# A fitted model's guesses for real and hypothetical materials (not simulated directly)

When Ca4IrPtO8 in #4 is calculated with ML-HSE06 with spin-orbit coupling where it matters, over all directions, the conduction-band effective mass is 10.0 m0.

When C4H8N2O3 in #14 is calculated with ML-r2SCAN+rVV10, the conduction-band effective mass is 5.6 m0.

We ran ML-r2SCAN+rVV10 on SiSe4 in #122 and found that its conduction-band effective mass is 0.78 m0.

We ran ML-r2SCAN+U on BaSi10F17 in C2/c and found that its conduction-band effective mass is 2.49 m0.

When CuAsCl in #166 is calculated with ML-r2SCAN+rVV10, the conduction-band effective mass is 0.265 m0.

We ran ML-r2SCAN+U on Ca2MnTiO6 in #87 and found that its conduction-band effective mass is 0.59 m0.

We ran ML-r²SCAN on SrGaIrO5 in #15 and found that its conduction-band effective mass is 2.34 m0.

We ran ML-r2SCAN+rVV10 on Rb8I4Br3Cl in #1 and found that its conduction-band effective mass is 0.39 m0.

When CsAlF4·2H2O in #15 is calculated with ML-r²SCAN, the conduction-band effective mass is 0.48 m0.

When KAgTeBr6 in #149 is calculated with ML-r2SCAN+rVV10, the conduction-band effective mass is 1.36 m0.

We ran ML-r2SCAN+rVV10 on Rb7O2I3 in #65 and found that its conduction-band effective mass is 0.37 m0.

When Mg5In2S8 in #164 is calculated with ML-r2SCAN+rVV10, the conduction-band effective mass is 0.29 m0.